MgGa2Te2S2 in R-3m; ML-r2SCAN+rVV10 and r2SCAN; total IR intensity 2267 km/mol
C6H8BrNO in P21/c; ML-DFT (r2SCAN); total IR intensity 5484 km/mol
BaZn3Se4 in P-43m; ML-DFT (r2SCAN); total IR intensity 1517 km/mol
La2ZnHf3O10 in I-4m2; ML-DFT (r2SCAN); total IR intensity 17131 km/mol
Ca5Al2Te6S in Immm; ML-r2SCAN+rVV10 and r2SCAN; total IR intensity 4572 km/mol
RbGaF4 in Pbcm; ML-r2SCAN+U and HSE06; total IR intensity 1237 km/mol
Sr3GaRhO6 in R-3c; ML-DFT (r2SCAN); total IR intensity 6464 km/mol
Ca9Mg3Si3P12C5N4 in P-1; ML-DFT (r2SCAN); total IR intensity 20874 km/mol
Li2S2 in P-62m; ML-DFT (r2SCAN); total IR intensity 992 km/mol
Na2CuAg3GeF14 in R-3; ML-PBEsol+U; total IR intensity 5043 km/mol
LuAl3O6 in P63/m; ML-DFT (r2SCAN); total IR intensity 7422 km/mol
Li2HgSiSe3S in Cm; ML-r2SCAN+rVV10 and r2SCAN; total IR intensity 2559 km/mol
Mg2Se3O8 in C2/c; ML-DFT (r2SCAN); total IR intensity 7899 km/mol
CaMg2Ga2N4 in P-3c1; ML-DFT (r2SCAN); total IR intensity 7992 km/mol
Li2In8C2Se11S2 in P-1; ML-DFT (r2SCAN); total IR intensity 7171 km/mol
FeIn2F8 in P-1; ML-r2SCAN+U+rVV10 and HSE06; total IR intensity 2651 km/mol
YBi(SbO4)2 in I-4m2; ML-DFT (r2SCAN); total IR intensity 10826 km/mol
CoMoWF9 in R-3; ML-r2SCAN+U and HSE06; total IR intensity 3697 km/mol
K7NaSn4Sb8Pb4 in Cmc21; ML-r2SCAN+rVV10 and r2SCAN; total IR intensity 2288 km/mol
RbZn4Sb3 in P4/mmm; ML-DFT (r2SCAN); total IR intensity 1614 km/mol
CaAl2F8 in I41/acd; ML-r2SCAN+rVV10 and r2SCAN; total IR intensity 3449 km/mol
Rb2Cr3Cl2F6 in P21/c; ML-r2SCAN+U and HSE06; total IR intensity 2761 km/mol
Ag2AuMoF6 in C2/m; ML-DFT (r2SCAN); total IR intensity 2318 km/mol
BaSrMgP2 in Cmc21; ML-r2SCAN+rVV10 and r2SCAN; total IR intensity 2448 km/mol
SrMo(AsO4)2 in P-1; ML-r2SCAN+U and HSE06; total IR intensity 8914 km/mol
BaYSiO6 in P312; ML-r2SCAN+U and HSE06; total IR intensity 6301 km/mol
Mg2Nb2O7 in P-1; ML-DFT (r2SCAN); total IR intensity 11609 km/mol
Y2MnCrO6 in P21/c; ML-r2SCAN+U and HSE06; total IR intensity 9116 km/mol
Zn2Ti3O8 in C2/m; ML-r2SCAN+U and HSE06; total IR intensity 16974 km/mol
RbLuF4 in Pbcn; ML-r2SCAN+rVV10 and r2SCAN; total IR intensity 1211 km/mol
Ge2TeH6O9 in P21/c; ML-DFT (r2SCAN); total IR intensity 16939 km/mol